These calculated values have been blurred a little, so none is exact

1. HfZrO4 (Pc), N_O-Sc_Hf complex, an ordered alloy: approximate HSE06 transition level above valence band (0/-2) 2.47 eV